Surrogate-model predictions

We ran surrogate r2SCAN+rVV10 on orthorhombic Cr3C2(100) covered by rhombohedral Bi3Se4(0001) and found that its W_sep is 2.68 J/m².

When layered LiNbO2(0001) covered by tetragonal TaO2(101) is calculated with surrogate r2SCAN+rVV10 (remark: this method failed a lab check: work of separation), the W_sep is 0.93 J/m².

When cubic YN(100) covered by hexagonal CdS(11-20) is calculated with surrogate r2SCAN+rVV10, the W_sep is 0.71 J/m².

When cubic Ni3Ge(110) covered by Pu2C3-type Y2C3(110) is calculated with surrogate r2SCAN+rVV10, the W_sep is 3.55 J/m².

When delafossite PtCoO2(01-12) covered by tetragonal Zr3Te(101) is calculated with surrogate r2SCAN+rVV10, the W_sep is 3.26 J/m².

We ran surrogate r2SCAN+rVV10 on L21 Co2FeAl(100) covered by hexagonal Ru(0001) and found that its W_sep is 4.67 J/m².

When a film of V(110) on Ni2B(112) (CuAl2 type) is calculated with surrogate r2SCAN+rVV10 (remark: this method has passed no lab check, and failed one on pairs that react), the W_sep is 5.41 J/m².

We ran surrogate r2SCAN+rVV10 on tetragonal Ta2Si(112) covered by TaN(11-20) (P-6m2) and found that its W_sep is 5.16 J/m².